## Ba3Zn3HgSe7 (C222_1, #20)
ML-r2SCAN meta-GGA results
effective mass of electrons: 0.267 m₀

## SrTcF6 (R-3m, #166)
ML-r2SCAN meta-GGA results
effective mass of electrons: 10.4 m₀

## TlFeCu3O8 (Cm, #8)
ML-r2SCAN meta-GGA results
effective mass of electrons: 1.59 m₀

## Si8H14F2O7S2 (P2/c, #13)
ML-r2SCAN+rVV10 results
effective mass of electrons: 1.78 m₀

## Rb4Sc3Ga3S18 (P2_1, #4)
ML-r2SCAN+rVV10 results
effective mass of electrons: 2.15 m₀

## Co2(SeO3)N2 (P21/m)
ML-r2SCAN+U+rVV10 results
effective mass of electrons: 4.6 m₀

## Sn2SeBr2 (P31m)
ML-r2SCAN+rVV10 results
effective mass of electrons: 0.36 m₀

## LiLuNiGe (F-43m, #216)
ML-r2SCAN meta-GGA results
effective mass of electrons: 0.82 m₀

## La3Ga5SnO14 (P321, #150)
ML-r2SCAN meta-GGA results
effective mass of electrons: 0.42 m₀

## Ag2Rb3IO6 (C2/m)
ML-r2SCAN meta-GGA results
effective mass of electrons: 0.52 m₀

## DyLu6Si5O18 (P-4m2, #115)
ML-r2SCAN, without spin-orbit coupling, over all directions results
effective mass of electrons: 1.13 m₀

## RbTlAl2Br8 (Pm, #6)
ML-r2SCAN+rVV10 results
effective mass of electrons: 1.11 m₀

## Ni2NbO5 (P2/c, #13)
ML-r2SCAN+U results
effective mass of electrons: 3.5 m₀

## NdHO (P4/nmm)
ML-r2SCAN meta-GGA results
effective mass of electrons: 0.57 m₀

## CeH2Cl (P-1)
ML-r2SCAN+rVV10 results
effective mass of electrons: 21.6 m₀

## K6SnO5 (C2/m, #12)
ML-r2SCAN meta-GGA results
effective mass of electrons: 0.46 m₀

## Sr2AmTaO6 (P21/c)
ML-r2SCAN meta-GGA results
effective mass of electrons: 6.1 m₀

## BaAl8In3As12Au (Pc, #7)
ML-r2SCAN meta-GGA results
effective mass of electrons: 0.166 m₀

## C7H10BrO7PS (P-1, #2)
ML-r2SCAN+rVV10 results
effective mass of electrons: 7.6 m₀

## Cs2SrThSe4 (P2/m, #10)
ML-r2SCAN+rVV10 results
effective mass of electrons: 0.66 m₀

## Ba2MgTl2PbCl14 (P-3, #147)
ML-r2SCAN+rVV10 results
effective mass of electrons: 1.20 m₀

## Cs2TiTe3 (C2/m, #12)
ML-HSE06 with spin–orbit coupling results
effective mass of electrons: 3.2 m₀

## ZnCo2I4 (I-42m, #121)
ML-r2SCAN+rVV10 results
effective mass of electrons: 7.2 m₀

## MnTiVTe2S2 (Cm, #8)
ML-r2SCAN meta-GGA results
effective mass of electrons: 1.69 m₀

## Fr12NdAm3Sb8O24 (C2/c)
ML-r2SCAN meta-GGA results
effective mass of electrons: 7.9 m₀

## CeCdV2O8 (I-4m2, #119)
ML-r2SCAN meta-GGA results
effective mass of electrons: 43 m₀

## C6H6CdN10O2Se (P-1, #2)
ML-r2SCAN+rVV10 results
effective mass of electrons: 8.7 m₀

## K2PbNiF6 (Fm-3m, #225)
ML-r2SCAN+U results
effective mass of electrons: 2.50 m₀

## NaBe2SnGe4P5 (C2, #5)
ML-r2SCAN+rVV10 results
effective mass of electrons: 0.42 m₀

## HgW2Se2S2 (Pm, #6)
ML-r2SCAN meta-GGA results
effective mass of electrons: 0.46 m₀

## Na5Sm4Si4O16F (I-4, #82)
ML-r2SCAN meta-GGA results
effective mass of electrons: 0.52 m₀

## Pb2ZrO6 (C2/m, #12)
ML-r2SCAN+U results
effective mass of electrons: 0.33 m₀